A fitted model's guesses (not simulated directly).

Cd2GeP4 (Pnma); ML-r2SCAN; electron polaron binding 7 meV
gittinsite (CaO7Si2Zr); ML-r2SCAN; electron polaron binding 354 meV
TlGaSe2 (C2/c); ML-r2SCAN+rVV10 and r2SCAN; electron polaron binding 24 meV
Ca2SiO4 (C2S) (Pbcm); ML-r2SCAN; electron polaron binding 161 meV
Ba2Bi2O5 (Pnma); ML-r2SCAN; electron polaron binding 116 meV
Ge4STe7 (R-3m); ML-r2SCAN+rVV10 and r2SCAN; electron polaron binding 9 meV
LaSiO3 (P-31m); ML-r2SCAN; electron polaron binding 233 meV
beta-lead(II) tellurite; ML-r2SCAN; electron polaron binding 110 meV